Surrogate-model predictions

ML-predicted r2SCAN+rVV10 predicts that orthorhombic YF3(010) with a MAX-phase Ti2GaN(0001) overlayer (remark: this method failed a lab check: work of separation) has an ideal work of separation (W_sep) of 1 J/m^2.
ML-predicted r2SCAN+rVV10 predicts that Fd-3m HfW2(111) on Pm-3m LaCd(111) has an ideal work of separation (W_sep) of 3.84 J/m^2.
ML-predicted r2SCAN+rVV10 predicts that Pnnm CuSe2(101) on P6/mmm AlB2(10-12) has an ideal work of separation (W_sep) of 1.54 J/m^2.
ML-predicted r2SCAN+rVV10 predicts that CuZn(110) on a CaO(110) substrate (remark: this method failed a lab check: a work of adhesion's change between two substrates) has a separation work of 1.41 J/m^2.